Q: What does ML-r2SCAN+rVV10 give for C$_{3}$H$_{6}$O$_{2}$ (P2$_{1}$/c, #14)?
A: The m$_{e}$* is 3 m0.

Task: estimate the ML-r2SCAN+rVV10 result for amorphous Zr54Al27Y19 oxide (remark: a learned potential made the glass).
Answer: modulus of elasticity in tension 137 GPa